Task: estimate the ML-DFT-HSE06 result for Mo3Nb4Mg3Ba5O27 (P-1).
Answer: high-frequency dielectric constant 3.77

Q: What does ML-r2SCANh give for NdCsO2 (R-3m)?
A: The high-frequency dielectric constant is 3.71.

Task: estimate the ML-DFT-r2SCAN result for As2Te2Se (R-3m).
Answer: electronic contribution to the dielectric constant from r2SCAN 31.2

Task: estimate the ML-DFT-HSE06 result for H29C32SN3O3 (P1).
Answer: high-frequency dielectric constant 2.88

Q: What does ML-r2SCAN and r2SCAN+rVV10 give for SnY2Te4 (R-3m)?
A: The high-frequency dielectric constant is 10.6.

Q: What does ML-r2SCAN+U and HSE06 give for orthorhombic CrLuO3?
A: The high-frequency dielectric constant is 4.63.

Q: What does ML-DFT-r2SCAN give for CaBi2B2O7 (Cm)?
A: The electronic contribution to the dielectric constant from r2SCAN is 4.26.

Q: What does ML-DFT-r2SCAN give for NaBa4Sc2B8O18Cl3 (P42nm)?
A: The high-frequency dielectric constant is 2.94.

Task: estimate the ML-DFT-r2SCAN result for Cu2CaTeSe (Pnma).
Answer: electronic contribution to the dielectric constant from r2SCAN 9.9

Task: estimate the ML-r2SCAN+U and HSE06 result for MnAs3P6O24 (P-1).
Answer: high-frequency dielectric constant 2.85

Q: What does ML-DFT-HSE06 give for C18H30F2O2P2 (P-1)?
A: The high-frequency dielectric constant is 2.52.

Task: estimate the ML-HSE06, on the structure from r2SCAN+U result for CrGa3Mn2O8 (R-3m).
Answer: high-frequency dielectric constant 3.93

Task: estimate the ML-r2SCAN+U and HSE06 result for GaSc2FeCoO7 (Pmma).
Answer: high-frequency dielectric constant 4.26

Task: estimate the ML-DFT-HSE06 result for ZnBF5·2H2O (Imma).
Answer: high-frequency dielectric constant 1.95

Task: estimate the ML-HSE06, on the structure from r2SCAN+U+rVV10 result for Mn3Fe4V6O24 (P-1).
Answer: high-frequency dielectric constant 4.63

Task: estimate the ML-DFT-r2SCAN result for AlLiO2 (Pna2_1).
Answer: high-frequency dielectric constant 2.66

Task: estimate the ML-DFT-r2SCAN result for MgCuLuS3 (Cmcm).
Answer: electronic contribution to the dielectric constant from r2SCAN 6.67

Task: estimate the ML-DFT-r2SCAN result for GaTmO3 (P6_3cm).
Answer: high-frequency dielectric constant 3.87

Q: What does ML-DFT-r2SCAN give for Be3ZnSe4 (Pmn2_1)?
A: The high-frequency dielectric constant is 5.78.

Task: estimate the ML-DFT-r2SCAN result for zinc blende AgBr.
Answer: electronic contribution to the dielectric constant from r2SCAN 4.01

Q: What does ML-DFT-r2SCAN give for Tm2PbS4 (Pnma)?
A: The high-frequency dielectric constant is 7.02.

Q: What does ML-DFT-r2SCAN give for ordered Li3AgSn2Se4.5S1.5 (P-1)?
A: The electronic contribution to the dielectric constant from r2SCAN is 5.63.

Task: estimate the ML-DFT-r2SCAN result for Ga4MnCdS8 (Cmm2).
Answer: electronic contribution to the dielectric constant from r2SCAN 5.40

Q: What does ML-DFT-r2SCAN give for RaSr2P2O8 (C2/c)?
A: The high-frequency dielectric constant is 2.87.